{"compound": "non-crystalline Ga0.15Ge0.05As0.2Se0.31S0.29", "method": "ML-HSE06", "remark": "a learned potential made the glass", "predicted E_g (without band tails) [eV]": 2.29}
{"compound": "amorphous Si61Ta33Sc6 oxynitride with 17% N", "method": "ML-r2SCAN", "remark": "a learned potential made the glass", "predicted electronic gap counting tail states [eV]": 2.87}
{"compound": "non-crystalline Si0.63Mg0.37O1.63", "method": "ML-HSE06", "remark": "a learned potential made the glass", "predicted electronic gap counting tail states [eV]": 5.49}
{"compound": "non-crystalline Ge0.11Si0.06Sb0.08Se0.26S0.49", "method": "ML-r2SCAN+D3", "remark": "a learned potential made the glass", "predicted E_g (without band tails) [eV]": 2.01}
{"compound": "non-crystalline Se0.59S0.41", "method": "ML-r2SCAN+D3", "remark": "a learned potential made the glass", "predicted E_g (without band tails) [eV]": 1.93}
{"compound": "non-crystalline Si0.07Sb0.15Se0.78", "method": "ML-r2SCAN+D3", "remark": "a learned potential made the glass", "predicted E_g (without band tails) [eV]": 1.32}
{"compound": "non-crystalline silicon tantalum oxynitride (Ta/(Si+Ta) = 0.12, N/(N+O) = 0.14)", "method": "ML-HSE06", "remark": "a learned potential made the glass", "predicted electronic gap counting tail states [eV]": 3.89}
{"compound": "amorphous Ta62La19Si19 oxynitride with 40% N", "method": "ML-r2SCAN", "remark": "a learned potential made the glass", "predicted electronic gap counting tail states [eV]": 2.63}
{"compound": "amorphous Sb57Sc43 oxynitride with 33% N", "method": "ML-HSE06", "remark": "a learned potential made the glass", "predicted electronic gap counting tail states [eV]": 2.90}
{"compound": "non-crystalline La0.53Si0.39Ti0.08O1.73", "method": "ML-HSE06", "remark": "a learned potential made the glass", "predicted electronic gap counting tail states [eV]": 5.15}
{"compound": "non-crystalline Si0.76Sr0.16Ta0.08O1.88", "method": "ML-HSE06", "remark": "a learned potential made the glass", "predicted electronic gap counting tail states [eV]": 5.28}
{"compound": "non-crystalline Ga0.1Si0.16Se0.64S0.1", "method": "ML-r2SCAN+D3", "remark": "a learned potential made the glass", "predicted E_g (without band tails) [eV]": 1.72}